{"compound": "Li₄Ca₄Si₂S₅", "space_group": "P3̄m1", "method": "ML-r²SCAN", "mean electron mass [m_e]": 0.44}
{"compound": "RbNa₂LiH₄", "space_group": "Cmcm", "method": "ML-r²SCAN", "mean electron mass [m_e]": 0.63}
{"compound": "CsPrCdTe3", "space_group": "Cmcm", "method": "ML-r²SCAN+rVV10", "mean electron mass [m_e]": 0.57}
{"compound": "K₂HfCl₆ (potassium hexachlorohafnate(IV))", "space_group": "P2₁/c", "method": "ML-r²SCAN+rVV10", "mean electron mass [m_e]": 3.8}
{"compound": "Rb₂NaInF₆", "space_group": "R3̄", "method": "ML-r²SCAN", "mean electron mass [m_e]": 0.59}
{"compound": "BaSr₂Mn₃F₁₈", "space_group": "R3̄m", "method": "ML-r²SCAN", "mean electron mass [m_e]": 9.4}
{"compound": "Fr2TlCrF6", "space_group": "Fm-3m", "method": "ML-r²SCAN+U", "mean electron mass [m_e]": 4.7}
{"compound": "C₁₅H₁₇IO₃", "space_group": "P1̄", "method": "ML-r²SCAN+rVV10", "mean electron mass [m_e]": 7.6}
{"compound": "Fe2Al(PO4)3", "space_group": "Pm", "method": "ML-r²SCAN+U", "mean electron mass [m_e]": 35}
{"compound": "Ag₃SbS₂", "space_group": "I4₁32", "method": "ML-r²SCAN", "mean electron mass [m_e]": 0.35}
{"compound": "Al₃O₃P", "space_group": "R3̄m", "method": "ML-r²SCAN", "mean electron mass [m_e]": 0.45}
{"compound": "Zn₃MnS₄", "space_group": "I4̄2m", "method": "ML-r²SCAN", "mean electron mass [m_e]": 0.33}
{"compound": "ZnSb2H4F16", "space_group": "P-1", "method": "ML-r²SCAN+rVV10", "mean electron mass [m_e]": 0.82}
{"compound": "Ca₄Te₃S", "space_group": "P4/mmm", "method": "ML-r²SCAN+rVV10", "mean electron mass [m_e]": 0.40}
{"compound": "Mg5Cd10Ni3O18", "space_group": "R3", "method": "ML-r²SCAN", "mean electron mass [m_e]": 0.255}
{"compound": "In₆As₂Se₅S", "space_group": "Pmm2", "method": "ML-HSE06 with spin-orbit coupling where it matters, over all directions", "mean electron mass [m_e]": 0.138}